Estimates, from a fitted model

It is known that As$_{2}$Ca$_{0.6}$Fe$_{2}$Li$_{0.4}$ (I4/mmm, no. 139) has an ML-estimated cell parameter a of 0.383 nm.